Estimates for ideal, clean interfaces

When the tetragonal AgInSe2(101)/cubic CsBr(110) interface is calculated with estimated r2SCAN+rVV10, the work of separation is 0.3 J/m2.

When the cubic LaMg(110)/cubic YP(100) interface is calculated with estimated r2SCAN+rVV10, the work of separation is 1.36 J/m2.

We ran estimated r2SCAN+rVV10 on the hexagonal Be(0001)/B3 AlSb(100) interface (remark: this method failed a lab check: work of separation) and found that its work of separation is 1.2 J/m2.

When the K2NiF4-type Ba2ZrS4(001)/cubic AgSbF6(100) interface is calculated with estimated r2SCAN+rVV10, the work of separation is 0.91 J/m2.

When Pm-3m VTc(110) on I4/mmm CsAuCl3(112) is calculated with estimated r2SCAN+rVV10 (remark: this method failed a lab check: work of separation), the work of separation is 2.41 J/m2.

When P4/mbm Nb3B2(100) on P-6m2 MoP(10-11) is calculated with estimated r2SCAN+rVV10, the work of separation is 4.07 J/m2.

We ran estimated r2SCAN+rVV10 on the cubic SnTe(100)/tetragonal PrOI(001) interface and found that its work of separation is 0.23 J/m2.

When the cubic GaAs(100)/tetragonal AgAlS2(101) interface is calculated with estimated r2SCAN+rVV10, the work of separation is 0.97 J/m2.

When the D03-ordered Fe3Al(110)/cubic LaPd3(110) interface is calculated with estimated r2SCAN+rVV10, the work of separation is 3.6 J/m2.

When R-3m Ba3As2O8(01-12) on Immm RbO(011) is calculated with estimated r2SCAN+rVV10, the work of separation is 0.6 J/m2.

When Ag(111) bonded to valentinite-type Sb2O3(100) is calculated with estimated r2SCAN+rVV10 (remark: this method failed a lab check: a work of adhesion's change between two substrates), the work of separation is 0.34 J/m2.

When the tetragonal ZrS(001)/α-Co2Si(001) interface is calculated with estimated r2SCAN+rVV10, the work of separation is 2.39 J/m2.

We ran estimated r2SCAN+rVV10 on I-42d ZnSnAs2(110) on P4/nmm Bi2OS2(001) and found that its work of separation is 0.39 J/m2.

When the monoclinic ScTaO4(110)/tetragonal GeO2(110) interface is calculated with estimated r2SCAN+rVV10, the work of separation is 0.98 J/m2.

We ran estimated r2SCAN+rVV10 on the cubic LaPb3(100)/rhombohedral BaGeF6(10-10) interface (remark: this method failed a lab check: work of separation) and found that its work of separation is 0.67 J/m2.

We ran estimated r2SCAN+rVV10 on the rhombohedral Ti2O3(0001)/tetragonal CrO2(101) interface and found that its work of separation is 3.52 J/m2.

We ran estimated r2SCAN+rVV10 on the orthorhombic AgCuS(100)/cubic AlP(111)A interface and found that its work of separation is 1.17 J/m2.

When the NaCl-type ThP(100)/cubic perovskite RbGeI3(100) interface is calculated with estimated r2SCAN+rVV10 (remark: this method failed a lab check: work of separation), the work of separation is 0.68 J/m2.

We ran estimated r2SCAN+rVV10 on the cubic TaN(100)/orthorhombic Hf3AlN(010) interface and found that its work of separation is 3.46 J/m2.

We ran estimated r2SCAN+rVV10 on the trigonal BiPO4(10-10)/cubic RbBr(110) interface and found that its work of separation is 0.42 J/m2.

When F-43m InP(111)A on Fm-3m Mg2Sn(111) is calculated with estimated r2SCAN+rVV10, the work of separation is 1.09 J/m2.

When the body-centered cubic Mo(111)/cubic CdTe(111)A interface is calculated with estimated r2SCAN+rVV10 (remark: this method failed a lab check: work of separation), the work of separation is 2.15 J/m2.

When the tetragonal Ga2AsP(100) [zincblende (110)]/cubic SrF2(110) interface is calculated with estimated r2SCAN+rVV10, the work of separation is 0.84 J/m2.

We ran estimated r2SCAN+rVV10 on the hexagonal MgB2(10-11)/B1 CdO(100) interface (remark: this method failed a lab check: work of separation) and found that its work of separation is 1.81 J/m2.